Q: What does ML-DFT (r2SCAN) give for tetragonal Ti$_{12}$CuIn$_{3}$ (space group P4/mmm) (remark: without LO-TO splitting)?
A: The highest zone-center phonon is 289 cm-1.

Q: What does ML-r2SCAN+rVV10 give for amorphous Si72Al28 oxynitride with 14% N (remark: a learned potential made the glass)?
A: The Young's modulus is 101 GPa.

Task: estimate the ML-hybrid DFT (HSE06) result for tetragonal Ca$_{5}$Mg$_{4}$V$_{6}$O$_{24}$ (space group I4$_{1}$22).
Answer: static dielectric constant 10.5

Q: What does ML-r2SCAN+rVV10 give for monoclinic Ca$_{4}$BiCl$_{5}$ (space group C2/m)?
A: The estimated band gap is 1.50 eV.